Estimated by a model fitted to DFT

crystal & symmetry & system & theory & result \\
\hline
ZrO2 & P21/c & +4 state of the interstitial Pt atom, monoclinic & ML-estimated r2SCAN & migration enthalpy 3.48 eV \\
Sc2O3 & - & As(i) with charge +1, bixbyite & ML-estimated r2SCAN & diffusion barrier 1.26 eV \\
GaSb & - & Zr_Ga-V_Ga pair [-4], zinc-blende & ML-predicted r2SCAN & energy barrier for diffusion (excluding formation) 2.04 eV \\
HfO2 & Pca21, orthorhombic & vanadium diffusing interstitially, polar orthorhombic, q = +3 & ML-estimated r2SCAN meta-GGA & migration barrier 2.53 eV \\
ZnTe & F-43m & interstitially diffusing Sn [+4], zinc-blende & ML-r2SCAN & migration barrier 1.4 eV \\
Si & - & 0 state of Cd on Si moving with a neighbouring V_Si, diamond-cubic & estimated r2SCAN & migration barrier 1.87 eV \\
LaAlO3 & R-3c & interstitial sulfur diffusion, rhombohedral, charge -2 & ML-predicted r2SCAN & hopping barrier for long-range diffusion 1.32 eV \\
Y2O3 & - & interstitial P with charge +1, bixbyite & ML-r2SCAN & energy barrier for diffusion (excluding formation) 1.47 eV \\
SiC & - & -2 state of W_C + V_C complex, 4H & ML-estimated r2SCAN & migration enthalpy 3.94 eV \\
Ge & Fd-3m & Si_Ge + V_Ge complex [-1], diamond-cubic & surrogate r2SCAN & migration enthalpy 0.9 eV \\
GeO2 & - & Cr in interstitial configuration in charge state +4, α-quartz & surrogate r2SCAN & activation energy for migration 1.08 eV \\
SiO2 & P3221 & Cu atom at an interstitial site in the 0 charge state, α-quartz & estimated r2SCAN & activation energy for migration 0.1 eV \\
GaP & F-43m & W migration by the interstitial mechanism, zinc-blende, charge +4 & ML-estimated r2SCAN & hopping barrier for long-range diffusion 2.07 eV \\
zinc-blende BAs & - & Sr interstitial with charge +2 & ML-HSE06 & long-range migration barrier 1.99 eV \\
ZnS & - & Ru interstitial carrying total charge 0, zinc-blende & estimated r2SCAN & migration enthalpy 1 eV \\
BN & P63/mmc & K migration by the interstitial mechanism, hexagonal, charge +1 & estimated HSE06 & energy barrier for diffusion (excluding formation) 0.45 eV \\
SnO2 & - & +1 state of mobile interstitial Cr, rutile & estimated r2SCAN & rate-limiting migration barrier 0.38 eV \\
hcp Ti & - & B on Ti moving with a neighbouring V_Ti & surrogate r2SCAN & hopping barrier for long-range diffusion 1.17 eV \\
Y3Al5O12 & - & interstitial Sn carrying total charge +4, garnet & ML-predicted r2SCAN & migration barrier 1.67 eV \\
zinc-blende CdTe & - & Ge interstitial in charge state +4 & ML-estimated r2SCAN & migration energy 1.26 eV \\
HfSiO4 & I41/amd & vacancy-assisted N on O sites (with V_O) with charge +3, zircon-type & estimated r2SCAN & migration barrier 2.13 eV \\
rock-salt TiC & - & Pt_Ti-V_Ti pair & ML-r2SCAN & migration enthalpy 5.21 eV \\
Ga2O3 & C2/m & W hopping via vacancies, β-phase, on Ga's site, paired with a vacancy of Ga, charge 0 & estimated r2SCAN & rate-limiting migration barrier 2.98 eV \\
CoSi2 & Fm-3m & nickel migration by the vacancy mechanism, fluorite-type, on Si's site, paired with a vacancy of Si & estimated r2SCAN & migration enthalpy 1.93 eV \\
bulk 2H-WS2 & - & interstitial As atoms, q = +3 & ML-r2SCAN & migration barrier 1.22 eV \\
ZnO & P63mc & migration of interstitial Co, wurtzite, charge +1 & ML-predicted r2SCAN & migration barrier 0.75 eV \\
rhombohedral yttrium oxide fluoride & - & migration of the vanadium interstitial, +1 charge state & ML-r2SCAN & migration barrier 1.79 eV \\
TiSi2 & - & Cl on the Si site paired with a Si vacancy, C54 & ML-predicted r2SCAN & migration barrier 1.16 eV \\